Task: estimate the ML-DFT-r2SCAN result for MnZnGe (021) [No. 63].
Answer: WF 4.3 eV

Q: What does ML-r²SCAN+rVV10 give for Sb2S5 [P63mc] (remark: without LO-TO splitting)?
A: The top zone-centre optical mode is 431 1/cm.

Task: estimate the ML-r²SCAN, quasi-harmonic to first order result for Al2Cr4CoNi3 [No. 55].
Answer: average linear CTE at room temperature (r2SCAN) 11 10⁻⁶/K

Task: estimate the ML-r²SCAN with hybrid band edges result for amorphous Zr0.6Tm0.4O1.54N0.17 on Si (remark: a learned potential made the glass; this method failed a lab check; 4f levels left out).
Answer: ΔEc (Zr0.6Tm0.4O1.54N0.17 minus Si) 1.2 eV

Q: What does ML-DFT-r2SCAN give for Hf8VFeCu2Au4 [No. 174]?
A: The modulus of rigidity (G) is 48 GPa.

Task: estimate the ML-r²SCAN+rVV10 result for amorphous Sn0.58Zn0.27Hf0.15O1.73 (remark: a learned potential made the glass).
Answer: energy of formation ΔEf -2.0 eV/atom

Q: What does ML-DFT-r2SCAN give for a (100)-oriented surface of MnO (manganese(II) oxide) [No. 225] (from the bulk band edges)?
A: The E_vac − E_VBM is 4.2 eV.

Task: estimate the ML-BEEF-vdW result for Zr7Ir3 [No. 186].
Answer: formation energy per atom -0.6 eV/atom

Task: estimate the ML-r²SCAN+rVV10 result for the (110) surface of Sr10As2Se7 [Pnnm].
Answer: surface energy γ 0.7 J m⁻²

Task: estimate the ML-r²SCAN+rVV10 result for Rb2TiWO6 [No. 225].
Answer: bulk elastic modulus 187 GPa

Q: What does ML-DFT-r2SCAN give for Li5SbS4 [No. 160]?
A: The mh is 1.1 m₀.

Q: What does ML-DFT-HSE06 give for amorphous silicon aluminum yttrium oxynitride (Si0.73Al0.21Y0.06O1.524N0.228) (remark: a learned potential made the glass)?
A: The predicted gap with tail states is 5.0 eV.

Task: estimate the ML-r²SCAN+rVV10 result for Hg3Sr4O6(OH)Cl [No. 12].
Answer: predicted energy gap 2.8 eV

Q: What does ML-PBEsol + spin-orbit coupling give for SnNbS2 [No. 194]?
A: The resistivity ρ at 300 K is 30 micro-ohm cm.

Task: estimate the ML-DFT-r2SCAN result for TbTiGe [No. 129].
Answer: bulk elastic modulus 92 GPa

Q: What does ML-DFT-r2SCAN give for Ca5Sr [No. 12]?
A: The bulk elastic modulus is 16 GPa.